Learned estimates of DFT results for materials that may not exist:

Calculations on WNi2Ir2 [C2/m, #12] with ML-r²SCAN yield a reflectance at a wavelength of 650 nm of 61.5 %.

Calculations on HfNiIr8 [F222] with ML-r²SCAN yield a reflectance at a wavelength of 650 nm of 68.8 %.

With ML-r²SCAN, we obtain for LuSc3Al8 [R3m, #160] a reflectance at a wavelength of 650 nm of 63.1 %.

With ML-r²SCAN, we obtain for Er3Sc3Zn4PdRh [P-3m1, #164] a reflectance at a wavelength of 650 nm of 51.3 %.